Formula  Functional  Remark  Result
As2O5(100) [P212121] deposited on SiO2(110) [I-42d]  ML-r²SCAN+rVV10 with HSE06 band edges  -  hole barrier from As2O5 into SiO2 0.45 eV
CaF2(111) [Fm-3m] deposited on Ag2BaSnSe4(001) [I222]  ML-r²SCAN+rVV10 with HSE06 band edges  -  hole barrier from CaF2 into Ag2BaSnSe4 -5.23 eV
MgF2(100) [P42/mnm] deposited on BaTiO3(210) [P4mm]  ML-r²SCAN+rVV10 with HSE06 band edges  -  hole barrier from MgF2 into BaTiO3 -3.90 eV
Pbcm CaNb2O4(100) on P63mc ZnS(10-10)  ML-r²SCAN+rVV10 with HSE06 band edges  -  hole barrier from CaNb2O4 into ZnS 2.48 eV
Pnma SrY2O4(001) on R-3c TeO3(01-12)  ML-r²SCAN+rVV10 with HSE06 band edges  -  hole barrier from SrY2O4 into TeO3 1.71 eV
LaYO3(100) [Pnma] deposited on VFeSb(100) [F-43m]  ML-r²SCAN+rVV10 with HSE06 band edges  -  hole barrier from LaYO3 into VFeSb -2.94 eV
Li2Se(111) [Fm-3m] deposited on CdS(111)B [F-43m], lattice match 3  ML-r²SCAN+rVV10 with HSE06 band edges  -  hole barrier from Li2Se into CdS 0.13 eV
CsCuO(110) [Cmcm] deposited on CuInSe2(101) [I-42d]  ML-r²SCAN+rVV10 with HSE06 band edges  -  hole barrier from CsCuO into CuInSe2 0.46 eV
BaMg2As2(0001) [P-3m1] deposited on SiO2(001) [P41212]  ML-r²SCAN+rVV10 with HSE06 band edges  -  hole barrier from BaMg2As2 into SiO2 4.22 eV
KF(100) [Fm-3m] deposited on RuSb2(010) [Pnnm], lattice match 2  ML-r²SCAN+rVV10 with HSE06 band edges  -  hole barrier from KF into RuSb2 -2.81 eV
FeP2(010) [Pnnm] deposited on In4Sn3O12(01-1) [P-1]  ML-r²SCAN+rVV10 with HSE06 band edges  -  hole barrier from FeP2 into In4Sn3O12 2.07 eV
C2/c Ba2ZnO3(001) on Pmc21 AlInN2(110) [wurtzite (10-10)]  ML-r²SCAN+rVV10 with HSE06 band edges  -  hole barrier from Ba2ZnO3 into AlInN2 -0.87 eV
InBr(010) [Cmcm] deposited on K2PdCl6(100) [Fm-3m]  ML-r²SCAN+rVV10 with HSE06 band edges  -  hole barrier from InBr into K2PdCl6 1.89 eV
P63/mmc GaS(0001) on Fm-3m CsF(100)  ML-r²SCAN+rVV10 with HSE06 band edges  -  hole barrier from GaS into CsF 1.00 eV
LaAsTe(001) [Pnma] deposited on SnWO4(010) [Pnna]  ML-r²SCAN+rVV10 with HSE06 band edges  -  hole barrier from LaAsTe into SnWO4 1.42 eV
Fm-3m NaI(110) on I4/mmm Ba2ZnN2(001), fit 2  ML-r²SCAN+rVV10 with HSE06 band edges  -  hole barrier from NaI into Ba2ZnN2 -2.66 eV
Pnma YF3(101) on Pnma BaI2(001)  ML-r²SCAN+rVV10 with HSE06 band edges  -  hole barrier from YF3 into BaI2 -4.95 eV
Ca4As2O(101) [I4/mmm] deposited on CaAl4O7(100) [C2/c]  ML-r²SCAN+rVV10 with HSE06 band edges  -  hole barrier from Ca4As2O into CaAl4O7 4.02 eV
BaZrO3(100) [Pm-3m] deposited on LaCuOSe(100) [P4/nmm]  ML-r²SCAN+rVV10 with HSE06 band edges  -  hole barrier from BaZrO3 into LaCuOSe -2.33 eV
Sr2NI(10-14) [R-3m] deposited on ScAlN2(110) [Pmc21] [wurtzite (10-10)], lattice match 2  ML-r²SCAN+rVV10 with HSE06 band edges  -  hole barrier from Sr2NI into ScAlN2 0.72 eV
BN(0001) [P63/mmc] deposited on Si2N2O(100) [Cmc21], lattice match 3  ML-r²SCAN+rVV10 with HSE06 band edges  -  hole barrier from BN into Si2N2O 3.13 eV
P4/nmm AgLaOS(001) on Pbca ZnSb(100)  ML-r²SCAN+rVV10 with HSE06 band edges  -  hole barrier from AgLaOS into ZnSb -0.43 eV
Fe2O3(0001) [R-3c] deposited on HfSe2(0001) [P-3m1]  ML-r²SCAN+rVV10 with HSE06 band edges  -  hole barrier from Fe2O3 into HfSe2 -0.31 eV
PdSe(001) [P42/mbc] deposited on Rb3AuO(110) [Pm-3m], lattice match 2  ML-r²SCAN+rVV10 with HSE06 band edges  -  hole barrier from PdSe into Rb3AuO -0.18 eV
MgTa2O6(100) [P42/mnm] deposited on BaSnO3(100) [Pm-3m], lattice match 2  ML-r²SCAN+rVV10 with HSE06 band edges  -  hole barrier from MgTa2O6 into BaSnO3 -0.06 eV
MgO(100) [Fm-3m] deposited on Ta2O5(100) [C2/c]  ML-r²SCAN+rVV10 with HSE06 band edges  -  hole barrier from MgO into Ta2O5 0.47 eV
LiBr(110) [Fm-3m] deposited on LaP(100) [Fm-3m]  ML-r²SCAN+rVV10 with HSE06 band edges  -  hole barrier from LiBr into LaP -3.03 eV
SrTiO3(110) [Pm-3m] deposited on PtO2(010) [Pnnm]  ML-r²SCAN+rVV10 with HSE06 band edges  -  hole barrier from SrTiO3 into PtO2 -0.89 eV
P42/nmc HfO2(101) on Cmce Bi2TeO6(010)  ML-r²SCAN+rVV10 with HSE06 band edges  -  hole barrier from HfO2 into Bi2TeO6 -0.46 eV
SrS(100) [Fm-3m] deposited on Gd2O3(110) [Ia-3]  ML-r²SCAN+rVV10 with HSE06 band edges  4f levels left out  hole barrier from SrS into Gd2O3 1.27 eV
SiC(110) [F-43m] deposited on ZnGeAs2(110) [I-42d]  ML-r²SCAN+rVV10 with HSE06 band edges  -  hole barrier from SiC into ZnGeAs2 -1.31 eV
SrMnO3(111) [Pm-3m] deposited on PdP(110) [F-43m]  ML-r²SCAN+rVV10 with HSE06 band edges  -  hole barrier from SrMnO3 into PdP -1.18 eV